Estimates from a network trained on simulations for real and hypothetical materials (not simulated directly)

Q: What does ML-r²SCAN+D3 give for amorphous As14Ge28S25Te24Se9 (remark: a learned potential made the glass)?
A: The formation energy is -0.06 eV/atom.

Task: estimate the ML-r²SCAN result for amorphous Si0.72Ti0.18Sr0.1O1.681N0.146 (remark: a learned potential made the glass).
Answer: formation energy -2.82 eV/atom

Q: What does ML-r²SCAN give for amorphous Si0.43Y0.42Al0.15O0.912N0.535 (remark: a learned potential made the glass)?
A: The formation energy is -2.60 eV/atom.

Q: What does ML-r²SCAN give for amorphous As85Sc15 oxynitride with 38% N (remark: a learned potential made the glass)?
A: The formation energy is -1.44 eV/atom.

Q: What does ML-r²SCAN give for amorphous Si52Sc36Mg12 oxide (remark: a learned potential made the glass)?
A: The formation energy is -3.18 eV/atom.

Q: What does ML-r²SCAN give for amorphous 36.6Y2O3-50.7SiO2-12.7Ta2O5 (mol%) (remark: a learned potential made the glass)?
A: The formation energy is -3.37 eV/atom.

Q: What does ML-r²SCAN give for amorphous Si54Al30Ti16 oxide (remark: a learned potential made the glass)?
A: The formation energy is -2.99 eV/atom.

Q: What does ML-r²SCAN+D3 give for amorphous As56Se44 (remark: a learned potential made the glass)?
A: The formation energy is 0.02 eV/atom.

Task: estimate the ML-r²SCAN+D3 result for amorphous Sb36Ge11Te11S42 (remark: a learned potential made the glass).
Answer: formation energy -0.13 eV/atom

Q: What does ML-r²SCAN give for amorphous Si64La18Al18 oxide (remark: a learned potential made the glass)?
A: The formation energy is -3.10 eV/atom.

Q: What does ML-r²SCAN+D3 give for amorphous As14Ge5Se36S45 (remark: a learned potential made the glass)?
A: The formation energy is 0.00 eV/atom.

Q: What does ML-r²SCAN+D3 give for amorphous As22Ge11Te67 (remark: a learned potential made the glass)?
A: The formation energy is 0.11 eV/atom.

Task: estimate the ML-r²SCAN result for amorphous Y42Si38La20 oxynitride with 36% N (remark: a learned potential made the glass).
Answer: formation energy -2.74 eV/atom

Task: estimate the ML-r²SCAN result for amorphous 90SiO2·10TiO2 (remark: a learned potential made the glass).
Answer: formation energy -2.93 eV/atom

Task: estimate the ML-r²SCAN result for amorphous 86.4SiO2-9.1Sc2O3-4.5Y2O3 (mol%) (remark: a learned potential made the glass).
Answer: formation energy -3.08 eV/atom

Task: estimate the ML-r²SCAN result for amorphous 60.9Al2O3-26.1TiO2-13Ta2O5 (mol%) (remark: a learned potential made the glass).
Answer: formation energy -3.07 eV/atom

Task: estimate the ML-r²SCAN result for amorphous Al38As37Sr20Ti5 oxide (remark: a learned potential made the glass).
Answer: formation energy -2.75 eV/atom

Task: estimate the ML-r²SCAN result for amorphous Sr0.64Si0.36O0.767N0.395 (remark: a learned potential made the glass).
Answer: formation energy -2.38 eV/atom

Q: What does ML-r²SCAN give for amorphous GaO0.797N0.468 (remark: a learned potential made the glass)?
A: The formation energy is -1.64 eV/atom.

Q: What does ML-r²SCAN give for amorphous Si84Y16 oxynitride with 19% N (remark: a learned potential made the glass)?
A: The formation energy is -2.63 eV/atom.

Task: estimate the ML-r²SCAN result for amorphous Si0.73Y0.27O0.932N0.622 (remark: a learned potential made the glass).
Answer: formation energy -2.35 eV/atom

Task: estimate the ML-r²SCAN+D3 result for amorphous As13S87 (remark: a learned potential made the glass).
Answer: formation energy 0.02 eV/atom

Task: estimate the ML-r²SCAN+D3 result for amorphous Sb14Si10Bi67S9 (remark: a learned potential made the glass).
Answer: formation energy -0.21 eV/atom

Task: estimate the ML-r²SCAN result for amorphous Al72Sb19Ti9 oxide (remark: a learned potential made the glass).
Answer: formation energy -2.84 eV/atom